Properties predicted by machine learning for known or invented materials (not first-principles results).

Li$_{3}$SbO$_{4}$ (I222, orthorhombic) by ML-DFT-r2SCAN => effective mass of a hole (m*$_{h}$) 4.2 m_e
FeTiGeO$_{5}$ (Pnnm, orthorhombic), (101) facet by ML-r2SCAN+U => ionization energy 5.11 eV
Mo$_{7}$CrN$_{8}$ (Fm$\bar{3}$m, cubic), (100) facet by ML-DFT-r2SCAN => r²SCAN adsorption energy of H -0.51 eV
Hf$_{15}$SiO$_{32}$ (P1, triclinic) by ML-r2SCAN, quasi-harmonic to first order => direction-averaged linear expansion coefficient α$_{L}$(300 K) computed with the r2SCAN functional 6.7 ppm/°C